A fitted model's guesses (not calculations)

Within ML-r2SCAN+rVV10, Pt2Si(112) covered by Co3O4(110) (remark: this method failed a lab check) is found to have a work of separation of 2.05 J/m².
Pnma Co2Si(101) on P6222 NbSi2(10-10) was studied in ML-r2SCAN+rVV10 (remark: this method failed a lab check), where its work of separation equals 4.67 J/m².
Within ML-r2SCAN+rVV10, Fd-3m Ag2MoO4(111) on Pm-3m TlBr(110) (remark: this method failed a lab check) is found to have a work of separation of 0.79 J/m².
Within ML-r2SCAN+rVV10, cubic C(111) covered by PrBr3(10-10) (remark: this method failed a lab check) is found to have a work of separation of 0.74 J/m².
Within ML-r2SCAN+rVV10, NiSi(001) covered by Sb(0001), lattice match 4 (remark: this method failed a lab check) is found to have a work of separation of 1.18 J/m².
Within ML-r2SCAN+rVV10, SrZrN2(10-14) covered by TiO2(110) [P42/mnm] (remark: this method failed a lab check) is found to have a work of separation of 1.14 J/m².
Within ML-r2SCAN+rVV10, Pnnm CuSe2(010) on Pnma SrNbO3(010) (remark: this method failed a lab check) is found to have a work of separation of 1.84 J/m².
Within ML-r2SCAN+rVV10, Fm-3m LaBi(100) on Cmcm YSi(010) (remark: this method failed a lab check) is found to have a work of separation of 1.15 J/m².
Cmcm Pd3Te2(010) on R-3c Ni3C(10-14) was studied in ML-r2SCAN+rVV10 (remark: this method failed a lab check), where its work of separation equals 2.95 J/m².
Within ML-r2SCAN+rVV10, CsBr(100) covered by TmOI(001) (remark: this method failed a lab check) is found to have a work of separation of 0.19 J/m².
Within ML-r2SCAN+rVV10, Mo(110) covered by ZnTe(110) (remark: this method failed a lab check) is found to have a work of separation of 2.06 J/m².
Within ML-r2SCAN+rVV10, PtSi(100) covered by KCl(100) (remark: this method failed a lab check) is found to have a work of separation of 0.45 J/m².
Within ML-r2SCAN+rVV10, P2O5(100) covered by Rh(100), lattice match 2 (remark: this method failed a lab check) is found to have a work of separation of 0.30 J/m².
BaMg2Sb2(0001) covered by MgPdF6(01-12) was studied in ML-r2SCAN+rVV10 (remark: this method failed a lab check), where its work of separation equals 2.74 J/m².
Within ML-r2SCAN+rVV10, C2/m CuAl(001) on R-3 La4Ti3O12(0001) (remark: this method failed a lab check) is found to have a work of separation of 1.61 J/m².
P63/mmc MoSe2(0001) on Pca21 ZrO2(100) was studied in ML-r2SCAN+rVV10 (remark: this method failed a lab check), where its work of separation equals 0.40 J/m².
NbP(101) covered by Nb(110) was studied in ML-r2SCAN+rVV10 (remark: this method failed a lab check), where its work of separation equals 4.37 J/m².
Within ML-r2SCAN+rVV10, Na2O(111) covered by PbBrF(001), lattice match 3 (remark: this method failed a lab check) is found to have a work of separation of 0.22 J/m².
Within ML-r2SCAN+rVV10, Na2HgO2(001) covered by AgBr(111) (remark: this method failed a lab check) is found to have a work of separation of 0.49 J/m².
Within ML-r2SCAN+rVV10, MnO2(101) covered by cubic CuI(110) (remark: this method failed a lab check) is found to have a work of separation of 0.64 J/m².
AlN(10-10) covered by SrRuO3(010) was studied in ML-r2SCAN+rVV10 (remark: this method failed a lab check), where its work of separation equals 3.06 J/m².
P-3m1 La2O3(0001) on Cmce BaSiN2(010) was studied in ML-r2SCAN+rVV10 (remark: this method failed a lab check), where its work of separation equals 0.43 J/m².
Within ML-r2SCAN+rVV10, Ti2GaN(10-10) covered by Li(100) (remark: this method failed a lab check) is found to have a work of separation of 1.38 J/m².
Within ML-r2SCAN+rVV10, MoB(001) covered by rhombohedral GeTe(11-20) (remark: this method failed a lab check) is found to have a work of separation of 1.67 J/m².
Within ML-r2SCAN+rVV10, Al(100) covered by AlB2-type YSi2(10-11) (remark: this method failed a lab check) is found to have a work of separation of 1.58 J/m².
RbErS2(10-14) covered by GaAs(110), lattice match 2 was studied in ML-r2SCAN+rVV10 (remark: this method failed a lab check), where its work of separation equals 0.46 J/m².
Cu2SiSe3(010) covered by cubic PbTiO3(100) was studied in ML-r2SCAN+rVV10 (remark: this method failed a lab check), where its work of separation equals 0.99 J/m².
Sr2Sn(101) covered by PaAs2(001) was studied in ML-r2SCAN+rVV10 (remark: this method failed a lab check), where its work of separation equals 1.26 J/m².
Within ML-r2SCAN+rVV10, InN(10-10) covered by AlInN2(010) [wurtzite (10-10)] (remark: this method failed a lab check) is found to have a work of separation of 1.93 J/m².
tetragonal BaTiO3(110) covered by TiAl(110) was studied in ML-r2SCAN+rVV10 (remark: this method failed a lab check), where its work of separation equals 1.79 J/m².
I41/amd Sn(110) on P-3m1 Ho2O2Se(01-11) was studied in ML-r2SCAN+rVV10 (remark: this method failed a lab check), where its work of separation equals 0.52 J/m².
BaO(100) covered by AlSb(110) was studied in ML-r2SCAN+rVV10 (remark: this method failed a lab check), where its work of separation equals 0.75 J/m².